Machine-learning estimates, not calculations

Ru(0001) on PdCoO2(01-15) was studied in ML-estimated r2SCAN+rVV10, where its ideal work of separation (W_sep) equals 3.23 J m⁻². Within ML-estimated r2SCAN+rVV10, Cmcm YSi(010) on P6222 NbGe2(0001) is found to have an ideal work of separation (W_sep) of 2.52 J m⁻². Within ML-estimated r2SCAN+rVV10, Re(10-10) on TaRu(111) is found to have an ideal work of separation (W_sep) of 4.75 J m⁻². 4H SiC(11-20) on Ta3N5(110) was studied in ML-estimated r2SCAN+rVV10, where its ideal work of separation (W_sep) equals 2.12 J m⁻². Within ML-estimated r2SCAN+rVV10, Ce(111) on NaCl(110) (rock salt structure) (remark: this method failed a lab check: a work of adhesion's change between two substrates) is found to have a separation work of 0.76 J m⁻². Within ML-estimated r2SCAN+rVV10, ScSi(010) on GaP(100) (remark: this method failed a lab check: work of separation) is found to have an ideal work of separation (W_sep) of 2.06 J m⁻². Within ML-estimated r2SCAN+rVV10, PdGa(100) on RbAlF4(100) (remark: this method failed a lab check: work of separation) is found to have an ideal work of separation (W_sep) of 0.36 J m⁻². Within ML-estimated r2SCAN+rVV10, the interface between Sc(0001) and Na2O(111) (remark: this method failed a lab check: a work of adhesion's change between two substrates) is found to have a separation work of 0.6 J m⁻². Within ML-estimated r2SCAN+rVV10, C2/m NbSb2(20-1) on Fm-3m Rb2PtCl6(100) (remark: this method failed a lab check: work of separation) is found to have an ideal work of separation (W_sep) of 0.23 J m⁻². LaSb(100) on BAs(110) was studied in ML-estimated r2SCAN+rVV10 (remark: this method failed a lab check: work of separation), where its ideal work of separation (W_sep) equals 0.87 J m⁻². LaPb3(110) on TaB2(0001) was studied in ML-estimated r2SCAN+rVV10, where its ideal work of separation (W_sep) equals 2.47 J m⁻². Within ML-estimated r2SCAN+rVV10, BaBiO3(10-1) on Mg2Si(110) is found to have an ideal work of separation (W_sep) of 3.03 J m⁻². Zr3Ge(100) on NbGa3(001) was studied in ML-estimated r2SCAN+rVV10, where its ideal work of separation (W_sep) equals 3.25 J m⁻². Within ML-estimated r2SCAN+rVV10, Fe3Al(110) on CaO(100) (remark: this method failed a lab check: work of separation) is found to have an ideal work of separation (W_sep) of 1.26 J m⁻². Within ML-estimated r2SCAN+rVV10, SmRh(110) on AlInAs2(001) [zincblende (100)] (remark: this method failed a lab check: work of separation) is found to have an ideal work of separation (W_sep) of 1.83 J m⁻². Within ML-estimated r2SCAN+rVV10, the interface between Cu(001) and NiGe(111) (remark: this method has passed no lab check, and failed one on pairs that react) is found to have a separation work of 2.71 J m⁻².